Surrogate-model predictions

Within ML-predicted hybrid DFT (HSE06), vanadium in an interstitial position complexed with silicon substituting for gallium in CuAu-type In₀.₅Ga₀.₅As (an ordered alloy) is found to have a binding energy for (Si_Ga-vanadiumᵢ) (q = +2) from Si_Ga (q = +1) + vanadiumᵢ (q = +1) (energy cost of separating the pair) of -0.18 eV. W migration by the interstitial mechanism in SiC in P63mc (4H, charge +2) was studied in estimated hybrid DFT (HSE06), where its migration barrier equals 2.54 eV. Within surrogate hybrid DFT (HSE06), tantalum substituting for zirconium complexed with lithium substituting for zirconium in baddeleyite (zirconium(IV) oxide) is found to have a binding energy for Fermi level at the conduction band minimum (energy cost of separating the pair) of 0.16 eV. Mo on Ga's site next to interstitial Li in zinc-blende GaAs in F-43m was studied in ML-hybrid DFT (HSE06), where its binding energy for Fermi level at the valence band maximum (energy cost of separating the pair) equals -0.43 eV. Within ML-hybrid DFT (HSE06), migration of the copper interstitial in θ-aluminum(III) oxide (+2 charge state) is found to have a migration barrier of 0.34 eV. Within surrogate hybrid DFT (HSE06), tantalum substituting for hafnium complexed with bromine substituting for oxygen in ferroelectric orthorhombic hafnium(IV) oxide is found to have a binding energy for Fermi level at the host's own trapped hole's level (energy cost of separating the pair) of -0.39 eV. Sodium in an interstitial position complexed with carbon substituting for silicon in zincblende Si₀.₅Ge₀.₅ (an ordered alloy) was studied in surrogate hybrid DFT (HSE06), where its binding energy for (C_Si-Naᵢ) (q = +1) from C_Si (q = 0) + Naᵢ (q = +1) (energy cost of separating the pair) equals -0.07 eV. Magnesium substituting for indium complexed with lanthanum substituting for indium in cubic indium monophosphide in F4̄3m was studied in ML-hybrid DFT (HSE06), where its binding energy for (La_In-Mg_In) (q = -1) from La_In (q = 0) + Mg_In (q = -1) (energy cost of separating the pair) equals 0.03 eV. Fluorine in an interstitial position complexed with copper in an interstitial position in elemental silicon-I was studied in ML-hybrid DFT (HSE06), where its binding energy for Fermi level at the valence band maximum (energy cost of separating the pair) equals -0.2 eV. Within surrogate hybrid DFT (HSE06), strontium substituting for tin complexed with magnesium substituting for tin in rutile tin(IV) oxide in P4₂/mnm is found to have a binding energy for Fermi level in the middle of the gap (energy cost of separating the pair) of 0.72 eV. Cobalt in an interstitial position complexed with tantalum substituting for indium in bixbyite diindium trioxide was studied in surrogate hybrid DFT (HSE06), where its binding energy for Fermi level at the conduction band minimum (energy cost of separating the pair) equals -0.51 eV. The oxygen vacancy complexed with carbon substituting for lanthanum in A-lanthanum sesquioxide was studied in ML-hybrid DFT (HSE06) (remark: shallow levels aren't counted), where its (+/−) transition level above the valence band equals 3.76 eV. Within estimated hybrid DFT (HSE06), scandium substituting for zirconium complexed with aluminum substituting for zirconium in tetragonal zirconium(IV) silicate in I4₁/amd (remark: shallow levels aren't counted) is found to have a (−/2−) double acceptor level above the valence band of 1.24 eV. Migration of the tantalum interstitial in anatase titanium(IV) oxide (+5 charge state) was studied in ML-predicted DFT (r2SCAN), where its migration barrier equals 2.29 eV. Migration of the titanium interstitial in zincblende cadmium(II) telluride (+1 charge state) was studied in ML-predicted DFT (r2SCAN), where its migration barrier equals 1.05 eV. Migration of the manganese interstitial in α-quartz germanium(IV) oxide (+3 charge state) was studied in ML-estimated DFT (r2SCAN), where its migration barrier equals 0.38 eV.